Learned estimates of DFT results for known or invented materials (not calculations).

Calculations on the interface between Ni(001) and LaInO₃(100) with ML-r2SCAN+rVV10 (remark: this method failed a lab check) yield a min(W_sep, 2γ_metal) of 2.07 J/m^2.
Calculations on the interface between Ni(001) and Sr-terminated SrMoO₃(001) with ML-r2SCAN+rVV10 (remark: this method failed a lab check) yield a min(W_sep, 2γ_metal) of 1.58 J/m^2.
With ML-r2SCAN+rVV10, we obtain for the interface between Ta(110) and La-terminated La₂SiO₅(010) (remark: this method failed a lab check) a min(W_sep, 2γ_metal) of 1.48 J/m^2.
Calculations on the interface between Ag(111) and RuO₂(100) with ML-r2SCAN+rVV10 (remark: this method failed a lab check) yield a min(W_sep, 2γ_metal) of 1.24 J/m^2.
Calculations on the interface between Ru(0001) and YSi(010) with ML-r2SCAN+rVV10 (remark: this method failed a lab check) yield a min(W_sep, 2γ_metal) of 3.02 J/m^2.
Calculations on Cu3Au(111) on Si3N4(10−10) (α-silicon nitride structure) with ML-r2SCAN+rVV10 (remark: this method failed a lab check) yield a min(W_sep, 2γ_metal) of 1.79 J/m^2.
Calculations on Co(0001) on Co-ended CoSi(111) (FeSi structure) with ML-r2SCAN+rVV10 (remark: this method failed a lab check) yield a min(W_sep, 2γ_metal) of 3.68 J/m^2.
Calculations on the interface between Ga(010) and Nb₂O₅(100) with ML-r2SCAN+rVV10 (remark: this method failed a lab check) yield a min(W_sep, 2γ_metal) of 0.81 J/m^2.